Estimates for ideal, clean interfaces

Task: estimate the estimated r2SCAN+rVV10 result for a cubic magnesium sulfide (100)/tetragonal bismuth oxyselenide (101) stack.
Answer: work of separation W_sep 0.39 J/m2

Task: estimate the estimated r2SCAN+rVV10 result for an orthorhombic ruthenium diantimonide (101)/cubic yttrium nitride (100) stack.
Answer: work of separation W_sep 1.37 J/m2

Q: What does estimated r2SCAN+rVV10 give for a cubic sodium sulfide (111)/β-BaO2H2(001) stack?
A: The work of separation W_sep is 0.56 J/m2.

Q: What does estimated r2SCAN+rVV10 give for an orthorhombic Cu2SnTe3(010)/rock-salt thorium monophosphide (100) stack?
A: The work of separation W_sep is 0.86 J/m2.

Q: What does estimated r2SCAN+rVV10 give for I4/mcm Mo5Si3(100) on C2/m CoGe(100)?
A: The work of separation W_sep is 3.69 J/m2.

Task: estimate the estimated r2SCAN+rVV10 result for an orthorhombic Ru2Si(001)/orthorhombic Ti6Ge5(010) stack.
Answer: work of separation W_sep 4.26 J/m2

Task: estimate the estimated r2SCAN+rVV10 result for a tetragonal bismuth oxyfluoride (001)/rhombohedral indium fluoride (0001) stack.
Answer: work of separation W_sep 0.45 J/m2

Q: What does estimated r2SCAN+rVV10 give for Im-3m Mo(100) on I-42d AgAlSe2(110) (remark: this method failed a lab check: work of separation)?
A: The work of separation W_sep is 2.61 J/m2.

Task: estimate the estimated r2SCAN+rVV10 result for Fm-3m Ca(110) on R-3m Ba3P2O8(0001) (remark: this method failed a lab check: work of separation).
Answer: work of separation W_sep 0.6 J/m2

Task: estimate the estimated r2SCAN+rVV10 result for a tetragonal Y2BiO2(001)/hexagonal silicon nitride (10-10) stack (remark: this method failed a lab check: work of separation).
Answer: work of separation W_sep 2.72 J/m2

Task: estimate the estimated r2SCAN+rVV10 result for a rock-salt indium monotelluride (100)/hexagonal Zr3Al3C5(0001) stack.
Answer: work of separation W_sep 1.62 J/m2

Q: What does estimated r2SCAN+rVV10 give for Im-3m W(100) on Cmcm YSi(001)?
A: The work of separation W_sep is 3.85 J/m2.

Task: estimate the estimated r2SCAN+rVV10 result for a rock-salt terbium nitride (100)/rhombohedral barium hexafluorogermanate (01-12) stack.
Answer: work of separation W_sep 0.87 J/m2

Task: estimate the estimated r2SCAN+rVV10 result for a β-FeSi2(010)/rhombohedral indium fluoride (10-14) stack.
Answer: work of separation W_sep 1.58 J/m2

Q: What does estimated r2SCAN+rVV10 give for I4/mmm MoSi2(101) on Pnma ZrGe(010)?
A: The work of separation W_sep is 2.87 J/m2.

Task: estimate the estimated r2SCAN+rVV10 result for Pm-3m Pd3Sn(110) on P4132 Mo3Al2C(110).
Answer: work of separation W_sep 4.17 J/m2